Estimates for ideal, clean interfaces

{"compound": "R-3m Bi4Se3(0001) on P63/mmc MoS2(0001)", "method": "ML-estimated r2SCAN+rVV10", "remark": "this method failed a lab check: work of separation", "work of separation [J/m²]": 0.32}
{"compound": "Pnma NiGe(011) on Pm-3m FeNi3(100)", "method": "ML-estimated r2SCAN+rVV10", "work of separation [J/m²]": 3.41}